Estimates, from a fitted model

For each compound: ML-estimated volume per atom [Å³]; ML-estimated room-temperature thermal conductivity [W/mK]; ML-estimated melting point [kelvin]; ML-estimated Vickers hardness [HV]
RbBaI₃ (rubidium barium iodide) | 47 0.59 861 32.1
AgSbS₂O₈ | 13.7 1.07 745 247
WKO₂F | 13.9 4.20 1415 693
NbPbI (niobium lead iodide) (P6₃/mmc, #194) | 29 2.42 1091 152
intermetallic Eu₃Au₂Ti₇ (R3̄m, #166) | 22 4.73 1328 293
Ir₃W₁.₁₆Mo₀.₈₄Se₄I₈O₂ | 29 1.15 830 206
C2La4O3 | 18.5 2.92 1987 742
MoAsH3O7 | 11.7 2.18 636 228
Rb₂TlRhF₆ (rubidium thallium rhodium fluoride) | 18.2 0.71 993 190
BaGaBiO₄ (barium gallium bismuth oxide) (Pnma, #62) | 16.9 1.49 1407 433
KLi2Ga6O10Cl | 13.6 3.57 1589 554
Eu4Se3O10F6 | 14.0 2.54 1154 428
Cu₃Ba₂I₂O₄ | 23 2.11 1324 269
Ag₄H₆C₆Br₅NbO₂ | 17.3 0.97 578 152
K₂YbLiP₂O₈ (P3̄m1, #164) | 13.5 3.02 1462 558
GaNb4O8 | 12.1 2.36 1884 1182
KW₃Cl₁₃ (potassium tungsten chloride) | 26 1.63 606 166
RbPH₂.₉₁K₀.₀₉O₄F | 12.7 0.86 678 132
AlNdSeCl₄ | 27 0.69 811 161
ordered K₀.₅Li₁.₅Si₃ | 19.1 3.54 1039 449
La3Ga6Si2 | 22 14.2 1368 442
TeSeO | 22 1.84 718 174
CsLaSnTe₄ (cesium lanthanum tin telluride) | 41 0.54 1096 138
In₃Cd₄Sr₉CsP₁₂ | 27 1.33 1497 384
LiN (lithium nitride) | 9.3 26.5 856 220
In₄CrCsSi₂O₁₂ | 13.3 2.50 1829 834
Cs₀.₃Ag₁.₇Hg₂Te₃O₁₂ | 14.4 1.78 991 407
CoNa₃C₂IO₆ (Fd3̄, #203) | 15.0 1.41 974 228
RbCoI₄ (rubidium cobalt iodide) | 40 0.62 649 76
Rb₂NbKS₄ (rubidium niobium potassium sulfide) | 31 0.93 1094 101
AlGeS | 22 11.1 1290 315
AlLi₃As₃NO₉ | 12.5 2.11 1005 371